Surrogate-model predictions for real and hypothetical materials (not simulated directly).

We ran ML-PBEsol+U on Sr6TiO8 [Fm-3m] and found that its integrated molar absorption coefficient of the strongest IR band is 5421 km/mol.
When Si14CrAs [P3m1] is calculated with ML-r²SCAN, the crystallographic density Dx is 2.78 g/cc.
When TiMoRuIn [Pmmm] is calculated with ML-r²SCAN, the D(EF) is 0.639 per eV per atom.
When Ba2Ag5Zn3 [P-4m2] is calculated with ML-r²SCAN, the C13 is 44 GPa.
When ordered Al1.5Ga3.5Sn [P2/m] is calculated with ML-r²SCAN, the imaginary part of the interband dielectric function at 0.5 eV is 202.
When IrAs6Ga2 [C2/m] is calculated with ML-r²SCAN, the minimum plasma energy ħω_p is 1.58 eV.
When a neutral zirconium vacancy in CaZr2Ge2 [I4/mmm] (Zr-rich) is calculated with ML-r²SCAN, the defect formation energy without geometry optimisation is 2.74 eV.
We ran ML-r²SCAN on Sm6NiAu2 [P-6] and found that its bulk modulus B is 57 GPa.
When YAg4P2F [P1] is calculated with ML-r²SCAN+rVV10, the crystallographic density Dx is 7.22 g/cc.
When Sc2MnV3Cr3Rh3 [I4/mmm] is calculated with ML-r²SCAN, the imaginary part of the interband dielectric function at 5 eV is 10.0.
We ran ML-r²SCAN with HSE06 band edges on vanadium replacing magnesium in SrLaMgTaO6 [Pc] (in the growth that favours it most) (remark: further charges may be stable) and found that its formation energy (charge +2, Fermi level at VBM) is -6.26 eV.
When trirutile Bi2MgO6(100) covered by cubic AgCl(110) is calculated with ML-r²SCAN+rVV10 with HSE06 band edges, the CBO (AgCl relative to Bi2MgO6) is 2.31 eV.
We ran ML-r²SCAN+rVV10 on KAm2O3F [P21/m] and found that its average phonon frequency ⟨ω⟩ is 232 cm⁻¹.
We ran ML-r²SCAN+U and HSE06 on LiLaW3O8 [P31m] and found that its magnitude of the piezoelectric charge constant under hydrostatic pressure is 0.94 pC/N.
We ran ML-r²SCAN on Ba6ZnCo2I18 [P31c] and found that its ferromagnetic stabilization energy relative to the lowest competing magnetic order is -2 meV per magnetic atom.
When Pb2Mg(CO3)3 [P31c] is calculated with ML-r²SCAN, the predicted hydrostatic deformation potential of the gap (dE_g/dlnV) is -1.10 eV.